Q: What does ML-r²SCAN give for TiPdPtGa [F-43m]?
A: The interband contribution to ε$_{2}$ at 1.25 eV is 21.

Q: What does ML-r²SCAN give for CaMg$_{3}$Al$_{2}$ [P6/mmm, hexagonal]?
A: The interband contribution to ε$_{2}$ at 1.25 eV is 36.

Q: What does ML-r²SCAN give for Tm$_{5}$Si$_{3}$C [P6$_{3}$/mcm, hexagonal]?
A: The interband contribution to ε$_{2}$ at 1.25 eV is 19.

Q: What does ML-r²SCAN give for Ag$_{2}$Pt$_{6}$Ge [Fm$\bar{3}$m, cubic]?
A: The interband contribution to ε$_{2}$ at 1.25 eV is 34.

Task: estimate the ML-r²SCAN+rVV10 result for K$_{2}$ZrCu$_{9}$Sb$_{6}$ [Cmcm, orthorhombic].
Answer: interband contribution to ε$_{2}$ at 1.25 eV 14

Task: estimate the ML-r²SCAN result for BaIn2Sn9 [R-3m].
Answer: interband contribution to ε$_{2}$ at 1.25 eV 53

Task: estimate the ML-r²SCAN result for Pd$_{2}$AlGe [P2$_{1}$/m, monoclinic].
Answer: interband contribution to ε$_{2}$ at 1.25 eV 22

Task: estimate the ML-r²SCAN result for RbAuP [I4$_{1}$md, tetragonal].
Answer: interband contribution to ε$_{2}$ at 1.25 eV 3.9

Q: What does ML-r²SCAN give for TaNbZn$_{5}$Sn$_{4}$Ge$_{5}$ [P$\bar{4}$m2, tetragonal]?
A: The interband contribution to ε$_{2}$ at 1.25 eV is 34.

Task: estimate the ML-r²SCAN result for Mg$_{2}$Ti$_{3}$Ga$_{4}$Sb [P$\bar{4}$m2, tetragonal].
Answer: interband contribution to ε$_{2}$ at 1.25 eV 29

Task: estimate the ML-r²SCAN result for SrZn$_{7}$Rh$_{6}$ [C222$_{1}$, orthorhombic].
Answer: interband contribution to ε$_{2}$ at 1.25 eV 32

Task: estimate the ML-r²SCAN result for V$_{2}$Ir$_{9}$Zn [P4/mmm, tetragonal].
Answer: interband contribution to ε$_{2}$ at 1.25 eV 60